Values estimated by a neural network:

Q: What does ML-r2SCAN+rVV10 give for 2L-Bi2Te2S (remark: this method failed a lab check)?
A: The separation work is 0.289 J m⁻².

Q: What does ML-r2SCAN+rVV10 give for 2L-Pd2BiSe2 (remark: this method failed a lab check)?
A: The separation work is 0.569 J m⁻².

Task: estimate the ML-r2SCAN+rVV10 result for 2L-TaCoSe4 (remark: this method failed a lab check).
Answer: separation work 0.345 J m⁻²

Q: What does ML-r2SCAN+rVV10 give for 2L-HfSiSe (remark: this method failed a lab check)?
A: The separation work is 0.437 J m⁻².

Q: What does ML-r2SCAN+rVV10 give for bilayer AgMnN2Hg3 (remark: this method failed a lab check)?
A: The separation work is 0.425 J m⁻².

Task: estimate the ML-r2SCAN+rVV10 result for 2L-PdCl3 (remark: this method failed a lab check).
Answer: separation work 0.255 J m⁻²

Task: estimate the ML-r2SCAN+rVV10 result for 2L-MnBi2Se4 (remark: this method failed a lab check).
Answer: separation work 0.296 J m⁻²

Task: estimate the ML-r2SCAN+rVV10 result for bilayer CoI2 (remark: this method failed a lab check).
Answer: separation work 0.217 J m⁻²

Task: estimate the ML-r2SCAN+rVV10 result for 2L-TaRuTe4 (remark: this method failed a lab check).
Answer: separation work 0.365 J m⁻²

Task: estimate the ML-r2SCAN+rVV10 result for bilayer NiI2 (remark: this method failed a lab check).
Answer: separation work 0.228 J m⁻²

Task: estimate the ML-r2SCAN+rVV10 result for bilayer NaNbCl6 (remark: this method failed a lab check).
Answer: separation work 0.219 J m⁻²

Task: estimate the ML-r2SCAN+rVV10 result for bilayer LiClO2 (remark: this method failed a lab check).
Answer: separation work 0.285 J m⁻²

Q: What does ML-r2SCAN+rVV10 give for 2L-TaIrTe4 (remark: this method failed a lab check)?
A: The separation work is 0.353 J m⁻².

Q: What does ML-r2SCAN+rVV10 give for 2L-PdAsS (remark: this method failed a lab check)?
A: The separation work is 0.458 J m⁻².

Task: estimate the ML-r2SCAN+rVV10 result for bilayer Sb2TlS3 (remark: this method failed a lab check).
Answer: separation work 0.376 J m⁻²

Q: What does ML-r2SCAN+rVV10 give for bilayer GeO (remark: this method failed a lab check)?
A: The separation work is 0.439 J m⁻².

Task: estimate the ML-r2SCAN+rVV10 result for 2L-CuCl(OH) (remark: this method failed a lab check).
Answer: separation work 0.449 J m⁻²

Task: estimate the ML-r2SCAN+rVV10 result for 2L-TaCoTe3 (remark: this method failed a lab check).
Answer: separation work 0.339 J m⁻²

Task: estimate the ML-r2SCAN+rVV10 result for 2L-InSiTe3 (remark: this method failed a lab check).
Answer: separation work 0.260 J m⁻²

Q: What does ML-r2SCAN+rVV10 give for 2L-Cu3Te2O6Br2 (remark: this method failed a lab check)?
A: The separation work is 0.272 J m⁻².

Task: estimate the ML-r2SCAN+rVV10 result for 2L-Bi3Se4 (remark: this method failed a lab check).
Answer: separation work 0.315 J m⁻²

Task: estimate the ML-r2SCAN+rVV10 result for 2L-BaAs2F12 (remark: this method failed a lab check).
Answer: separation work 0.232 J m⁻²

Task: estimate the ML-r2SCAN+rVV10 result for bilayer HfTeS4 (remark: this method failed a lab check).
Answer: separation work 0.256 J m⁻²

Q: What does ML-r2SCAN+rVV10 give for bilayer P2S3 (space group 2) (remark: this method failed a lab check)?
A: The separation work is 0.231 J m⁻².

Q: What does ML-r2SCAN+rVV10 give for 2L-Ni(OH)2 (remark: this method failed a lab check)?
A: The separation work is 0.643 J m⁻².

Q: What does ML-r2SCAN+rVV10 give for 2L-PdAs2F12 (remark: this method failed a lab check)?
A: The separation work is 0.241 J m⁻².

Task: estimate the ML-r2SCAN+rVV10 result for 2L-CdCl2 (remark: this method failed a lab check).
Answer: separation work 0.181 J m⁻²

Q: What does ML-r2SCAN+rVV10 give for bilayer Ta2NiTe6 (remark: this method failed a lab check)?
A: The separation work is 0.350 J m⁻².

Q: What does ML-r2SCAN+rVV10 give for 2L-KGe2H3O3 (remark: this method failed a lab check)?
A: The separation work is 0.261 J m⁻².

Task: estimate the ML-r2SCAN+rVV10 result for 2L-VTeS (remark: this method failed a lab check).
Answer: separation work 0.358 J m⁻²

Q: What does ML-r2SCAN+rVV10 give for 2L-TiOCl (remark: this method failed a lab check)?
A: The separation work is 0.223 J m⁻².

Task: estimate the ML-r2SCAN+rVV10 result for 2L-TaOF3 (remark: this method failed a lab check).
Answer: separation work 0.387 J m⁻²